Estimated by a model fitted to DFT

[surrogate r2SCAN+rVV10] Pnnm Pd2B(101) grown on Fm-3m Cu(111): work of separation per unit area = 2.94 J m⁻²
[surrogate r2SCAN+rVV10] I4/mcm Co2B(101) grown on Fm-3m NaF(100) (remark: this method failed a lab check: work of separation): work of separation per unit area = 0.79 J m⁻²
[surrogate r2SCAN+rVV10] Ca(001) bonded to CaO(001) (remark: this method failed a lab check: a work of adhesion's change between two substrates): interface separation energy = 0.53 J m⁻²
[surrogate r2SCAN+rVV10] I41md NbP(101) on P-3m1 ZrSe2(0001) (remark: this method failed a lab check: work of separation): work of separation per unit area = 0.5 J m⁻²
[surrogate r2SCAN+rVV10] Fm-3m Co(111) grown on Pm-3m ScRh3(100): work of separation per unit area = 4.19 J m⁻²
[surrogate r2SCAN+rVV10] P6/mmm SrPd5(0001) on P6/mmm ThNi2(0001): work of separation per unit area = 4.15 J m⁻²
[surrogate r2SCAN+rVV10] P-3m1 ZrSe2(0001) grown on P-3m1 Sm2O2S(01-11): work of separation per unit area = 0.37 J m⁻²
[surrogate r2SCAN+rVV10] Im-3m W(110) grown on P63/mmc TiSe(10-10): work of separation per unit area = 2.79 J m⁻²